Surrogate-model predictions

When a defect pair of a sulfur atom occupying a nitrogen lattice site and a chlorine interstitial defect in zinc-blende boron nitride is calculated with estimated DFT-HSE06, the pair binding energy (S_N⁺ + Cl_i⁰ -> (S_N-Cl_i)⁺, isolated defects minus complex) is 0.1 eV. When W on Hf's site next to interstitial Be in monoclinic HfO2 (P21/c) is calculated with ML-estimated DFT-HSE06 (remark: shallow levels aren't counted), the transition level ε(3+/2+) measured from the VBM is 2.95 eV. When diffusion of interstitial gold in diamond-cubic silicon (neutral) is calculated with estimated DFT-r2SCAN, the migration barrier is 0.31 eV. When diffusion of interstitial tungsten in orthorhombic disilicon dinitride oxide (neutral) is calculated with ML-estimated DFT-HSE06, the migration barrier is 0.9 eV. We ran estimated DFT-HSE06 on diffusion of interstitial cobalt in corundum aluminium oxide (+2 charge state) and found that its migration barrier is 3.15 eV. When Be on Si's site next to S on Si's site in 3C-SiC (F-43m) is calculated with estimated DFT-HSE06, the pair binding energy (Be_Si⁻ + S_Si²⁺ -> (Be_Si-S_Si)⁺, isolated defects minus complex) is 1.23 eV. We ran surrogate DFT-HSE06 on N migration by the interstitial mechanism in ZrO2 (P42/nmc) (tetragonal, charge -1) and found that its migration barrier is 1.28 eV. We ran ML-DFT-HSE06 on a defect pair of a copper interstitial defect and an oxygen interstitial in bixbyite indium sesquioxide and found that its pair binding energy (neutral defects, isolated defects minus complex) is 1.4 eV. When a defect pair of a lanthanum atom occupying a gallium lattice site and a tin atom occupying a gallium lattice site in monoclinic gallia is calculated with ML-estimated DFT-HSE06, the pair binding energy (neutral defects, isolated defects minus complex) is -0.02 eV. When O on N's site next to Sn on Al's site in wurtzite AlN (P63mc) is calculated with ML-predicted DFT-HSE06 (remark: shallow levels aren't counted), the transition level ε(0/2-) measured from the VBM is 5.26 eV. We ran ML-predicted DFT-HSE06 on a defect pair of a boron atom occupying a zirconium lattice site and an yttrium atom occupying a zirconium lattice site in HZO (No. 7) (long-range-ordered alloy) and found that its pair binding energy (B_Zr⁻ + Y_Zr⁻ -> (B_Zr-Y_Zr)²⁻, isolated defects minus complex) is 0.19 eV. We ran ML-predicted DFT-HSE06 on a defect pair of a phosphorus atom occupying a silicon lattice site and a copper interstitial defect in alpha-quartz silicon dioxide (remark: shallow levels aren't counted) and found that its transition level ε(2+/0) measured from the VBM is 3.85 eV.